Formula; Space group; Case; Functional; Remark; Result
ZnAl₄CaBa₄As₄P₄; P1̄; 300 K; ML-r2SCAN+rVV10; -; κ_lat (c axis) 1.57 W/(m K)
Sc6Si2SeS3; C2/m; -; ML-r2SCAN; -; absorption cross section per particle volume (C_abs/V) for a small sphere immersed in water, 700 to 1350 nm 9.3 μm²/μm³
Nd2Cu2O5; P42/m; -; ML-r2SCAN; 4f levels left out; predicted minimum vertical gap between the valence and conduction bands 1.11 eV
RhRuTaSc; F4̄3m; -; ML-r2SCAN; -; imaginary part of the dielectric constant due to interband transitions at 1 eV 27.8